Estimates for ideal, clean interfaces

Zn$_2$SnO$_4$(100) [Imma] [spinel (110)]/Cs$_2$GeF$_6$(110) [Fm$\bar{3}$m] stack; estimated r²SCAN+rVV10; work of separation per unit area 0.9 J/m²
R-3m As(0001) on Fm-3m Na2O(111); estimated r²SCAN+rVV10 (remark: this method failed a lab check: work of separation); work of separation per unit area 0.41 J/m²
LaMg(100) [Pm$\bar{3}$m]/Sr$_2$ZnN$_2$(001) [I4/mmm] stack; estimated r²SCAN+rVV10 (remark: this method failed a lab check: work of separation); work of separation per unit area 1.93 J/m²
Cu$_3$Al(100) [Pmmn]/NbAs$_2$(20$\bar{1}$) [C2/m] stack; estimated r²SCAN+rVV10; work of separation per unit area 2.41 J/m²
ThN(111) [Fm$\bar{3}$m]/AlN(10$\bar{1}$0) [P6$_3$mc] stack; estimated r²SCAN+rVV10 (remark: this method failed a lab check: work of separation); work of separation per unit area 2.48 J/m²
ZrW$_2$(110) [Fd$\bar{3}$m]/CoGa(110) [Pm$\bar{3}$m] stack; estimated r²SCAN+rVV10; work of separation per unit area 4.13 J/m²
MnAl(201) [P4/mmm]/Sm$_2$O$_2$S(0001) [P$\bar{3}$m1] stack; estimated r²SCAN+rVV10 (remark: this method failed a lab check: work of separation); work of separation per unit area 1.52 J/m²
P4/mmm TiAl(110) on F-43m BeTe(100); estimated r²SCAN+rVV10 (remark: this method failed a lab check: work of separation); work of separation per unit area 1.93 J/m²
MoO$_2$(001) [P4$_2$/mnm]/WB(001) [I4$_1$/amd] stack; estimated r²SCAN+rVV10; work of separation per unit area 2.14 J/m²
PtCoO$_2$(01$\bar{1}$2) [R$\bar{3}$m]/PdAs$_2$(110) [Pa$\bar{3}$] stack; estimated r²SCAN+rVV10; work of separation per unit area 1.7 J/m²
AlInAs$_2$(100) [P$\bar{4}$m2] [zincblende (110)]/Sr$_2$Nb$_2$O$_7$(010) [Cmc2$_1$] stack; estimated r²SCAN+rVV10; work of separation per unit area 1.15 J/m²
Rh(001) on OsB2(210) (ruthenium diboride structure); estimated r²SCAN+rVV10 (remark: this method has passed no lab check, and failed one on pairs that react); interface separation energy 4.31 J/m²
W$_2$B(101) [I4/mcm]/ZrSi$_2$(010) [Cmcm] stack; estimated r²SCAN+rVV10; work of separation per unit area 4.91 J/m²
Cmcm ZrSi2(001) on Pm-3m NiAl(110); estimated r²SCAN+rVV10; work of separation per unit area 2.75 J/m²
Fm-3m Au(100) on P4/nmm ZrS(001); estimated r²SCAN+rVV10; work of separation per unit area 1.08 J/m²
PtSi(100) [Pnma]/CaMg$_2$N$_2$(0001) [P$\bar{3}$m1] stack; estimated r²SCAN+rVV10 (remark: this method failed a lab check: work of separation); work of separation per unit area 2.81 J/m²